Neural-network predictions for possibly hypothetical materials:

## Pd-Au-Ga compound Pd6Au3Ga (P2_1/m, no. 11)
ML-DFT-r2SCAN results
N(E_F): 0.454 per eV per atom

## Ag2B2Bi (P4/mbm, no. 127)
ML-DFT-r2SCAN results
N(E_F): 0.246 per eV per atom

## Sc2RhGe2 (scandium rhodium germanide) (P4/mbm, no. 127)
ML-DFT-r2SCAN results
N(E_F): 0.530 per eV per atom

## Ca3SiAl3 (C2/m)
ML-DFT-r2SCAN results
N(E_F): 0.403 per eV per atom

## Sr-Rh-Sn compound SrRh4Sn6 (I-42m, no. 121)
ML-DFT-r2SCAN results
N(E_F): 0.258 per eV per atom

## Sc3SbLa (Pmmn, no. 59)
ML-DFT-r2SCAN results
N(E_F): 0.81 per eV per atom

## TiGaB (Pbam)
ML-DFT-r2SCAN results
N(E_F): 0.268 per eV per atom

## Hg12AgSe13S3 (I-4, no. 82)
ML-r2SCAN+rVV10 results
N(E_F): 0.331 per eV per atom